# ML estimates for materials that may not exist

With ML-r²SCAN, we obtain for Rb2HgSn (space group Cmcm) a mean linear thermal expansion at 300 K of 29.1 ppm/K.
Calculations on C10H10N2 (space group P21) with ML-r2SCAN, quasi-harmonic to first order yield a mean linear thermal expansion at 300 K by r2SCAN of 23.4 10⁻⁶/K.
Calculations on cubic Ho8Cr7B32W (space group F-43m, No. 216) with ML-r²SCAN yield a mean linear thermal expansion at 300 K of 6.2 ppm/K.
With ML-r2SCAN, quasi-harmonic to first order, we obtain for hexagonal intermetallic Hf3BiAl3 (space group P6mm, No. 183) a mean linear thermal expansion at 300 K by r2SCAN of 9.4 10⁻⁶/K.
Calculations on triclinic K7Li3Be6CdBi2As6 (space group P1, No. 1) with ML-r2SCAN, quasi-harmonic to first order yield a mean linear thermal expansion at 300 K by r2SCAN of 20.4 10⁻⁶/K.
With ML-r2SCAN, quasi-harmonic to first order, we obtain for tetragonal KNa4Ba4(AsO4)4F (space group I-4, No. 82) a mean linear thermal expansion at 300 K by r2SCAN of 18.7 10⁻⁶/K.
Calculations on trigonal HfGa2Ge4O13 (space group P3m1, No. 156) with ML-r2SCAN, quasi-harmonic to first order yield a mean linear thermal expansion at 300 K by r2SCAN of 3.9 10⁻⁶/K.
Calculations on tetragonal intermetallic Ti2Pt (space group I4/mmm, No. 139) with ML-r2SCAN, quasi-harmonic to first order yield a mean linear thermal expansion at 300 K by r2SCAN of 9.1 10⁻⁶/K.
With ML-r²SCAN, we obtain for Si2O(PO4)2 (space group P1) a mean linear thermal expansion at 300 K of 5.7 ppm/K.
With ML-r2SCAN, quasi-harmonic to first order, we obtain for cubic intermetallic Nd3Ti4 (space group I-43d, No. 220) a mean linear thermal expansion at 300 K by r2SCAN of 11.0 10⁻⁶/K.
With ML-r2SCAN+rVV10, quasi-harmonic to first order, we obtain for orthorhombic Mg2GaO2(BO3) (space group Pbam, No. 55) a mean linear thermal expansion at 300 K by r2SCAN of 8.4 10⁻⁶/K.
With ML-r2SCAN, quasi-harmonic to first order, we obtain for tetragonal gallium antimonate (space group I4_1md, No. 109) a mean linear thermal expansion at 300 K by r2SCAN of 4.9 10⁻⁶/K.